Estimates for ideal, clean interfaces

Q: What does ML-r2SCAN+rVV10 give for P-6m2 MoC(11-20) on Fm-3m Rh(111)?
A: The work of separation is 4.75 J/m².

Task: estimate the ML-r2SCAN+rVV10 result for cubic Pd(100) on a cubic ZnTe(100) substrate (remark: this method failed a lab check: work of separation).
Answer: work of separation 2.34 J/m²

Task: estimate the ML-r2SCAN+rVV10 result for cubic Sc4C3(100) on an orthorhombic YAlO3(100) substrate.
Answer: work of separation 1.99 J/m²

Q: What does ML-r2SCAN+rVV10 give for orthorhombic Pd7Se4(010) on a hexagonal Mg(10-10) substrate?
A: The work of separation is 2.76 J/m².

Q: What does ML-r2SCAN+rVV10 give for P63/mmc Tm(0001) on R-3m RbHoSe2(10-14) (remark: this method failed a lab check: work of separation)?
A: The work of separation is 1.43 J/m².

Task: estimate the ML-r2SCAN+rVV10 result for cubic AlAs(110) on a cubic BaZrO3(110) substrate.
Answer: work of separation 1.71 J/m²

Task: estimate the ML-r2SCAN+rVV10 result for Cmmm Ta5B6(010) on Pca21 HfO2(100) (remark: this method failed a lab check: work of separation).
Answer: work of separation 1.71 J/m²

Q: What does ML-r2SCAN+rVV10 give for tetragonal Ta5Ge3(110) on a tetragonal MoSi2(101) substrate?
A: The work of separation is 3.97 J/m².

Task: estimate the ML-r2SCAN+rVV10 result for R-3m PdCoO2(01-12) on R-3c Ni3C(01-12).
Answer: work of separation 2.66 J/m²

Task: estimate the ML-r2SCAN+rVV10 result for Ti(0001) on Mo2C(111) (ζ-Fe2N structure) (remark: this method has passed no lab check, and failed one on pairs that react).
Answer: work of separation 4.9 J/m²

Q: What does ML-r2SCAN+rVV10 give for tetragonal CuAu(001) on a tetragonal ZnIn2Se4(100) substrate (remark: this method failed a lab check: work of separation)?
A: The work of separation is 1.45 J/m².

Q: What does ML-r2SCAN+rVV10 give for monoclinic Ir4Si5(100) on a rhombohedral BaSnF6(11-20) substrate (remark: this method failed a lab check: work of separation)?
A: The work of separation is 0.45 J/m².

Q: What does ML-r2SCAN+rVV10 give for tetragonal BaAl2Te4(100) on a tetragonal ScPO4(100) substrate?
A: The work of separation is 0.2 J/m².

Task: estimate the ML-r2SCAN+rVV10 result for tetragonal TaAs(001) on a cubic La(110) substrate.
Answer: work of separation 3.43 J/m²

Q: What does ML-r2SCAN+rVV10 give for Pbam Ca2SnO4(010) on P213 RuSi(100)?
A: The work of separation is 1.76 J/m².

Task: estimate the ML-r2SCAN+rVV10 result for cubic Cu(111) on a tetragonal ZrH2(112) substrate.
Answer: work of separation 2.4 J/m²

Task: estimate the ML-r2SCAN+rVV10 result for orthorhombic TaB(111) on an orthorhombic ZnAs(010) substrate (remark: this method failed a lab check: work of separation).
Answer: work of separation 2.41 J/m²

Q: What does ML-r2SCAN+rVV10 give for P4/mmm CuAu(101) on R-3m Ge4As2Te7(0001) (remark: this method failed a lab check: work of separation)?
A: The work of separation is 0.96 J/m².

Task: estimate the ML-r2SCAN+rVV10 result for hexagonal Lu(10-10) on an orthorhombic CaTi2O4(021) substrate.
Answer: work of separation 3.37 J/m²

Task: estimate the ML-r2SCAN+rVV10 result for cubic Rh2P(110) on an orthorhombic FeAs2(001) substrate (remark: this method failed a lab check: work of separation).
Answer: work of separation 2.56 J/m²

Task: estimate the ML-r2SCAN+rVV10 result for F-43m CdTe(100) on Fm-3m Na2Se(110).
Answer: work of separation 0.46 J/m²

Task: estimate the ML-r2SCAN+rVV10 result for cubic Al(111) on a tetragonal SrMoO4(112) substrate (remark: this method failed a lab check: work of separation).
Answer: work of separation 0.63 J/m²

Task: estimate the ML-r2SCAN+rVV10 result for Pnnm CuSe2(101) on Pnnm In4Te3(010) (remark: this method failed a lab check: work of separation).
Answer: work of separation 0.33 J/m²

Q: What does ML-r2SCAN+rVV10 give for orthorhombic ZnCl2(110) on an orthorhombic Mg2SiO4(100) substrate?
A: The work of separation is 0.82 J/m².

Task: estimate the ML-r2SCAN+rVV10 result for a film of K(110) on Si-terminated RuSi(111) (caesium chloride type) (remark: this method has passed no lab check, and failed one on pairs that react).
Answer: work of separation 1.33 J/m²

Q: What does ML-r2SCAN+rVV10 give for hexagonal Ti3Al(0001) on a cubic Ba2MgWO6(111) substrate (remark: this method failed a lab check: work of separation)?
A: The work of separation is 1.76 J/m².

Q: What does ML-r2SCAN+rVV10 give for hexagonal Dy(10-10) on a cubic YPt2(111) substrate?
A: The work of separation is 3.5 J/m².

Task: estimate the ML-r2SCAN+rVV10 result for cubic PdSb2(100) on a tetragonal TaMoN(001) substrate.
Answer: work of separation 1.13 J/m²

Task: estimate the ML-r2SCAN+rVV10 result for F-43m ZnS(110) on Fm-3m K2Se(110).
Answer: work of separation 0.67 J/m²

Q: What does ML-r2SCAN+rVV10 give for tetragonal BaNb4O6(001) on a cubic InTe(100) substrate?
A: The work of separation is 1.18 J/m².

Q: What does ML-r2SCAN+rVV10 give for monoclinic CuAl(10-1) on an orthorhombic KO(111) substrate (remark: this method failed a lab check: work of separation)?
A: The work of separation is 0.92 J/m².

Q: What does ML-r2SCAN+rVV10 give for rhombohedral KLaS2(10-11) on a cubic KF(100) substrate?
A: The work of separation is 0.31 J/m².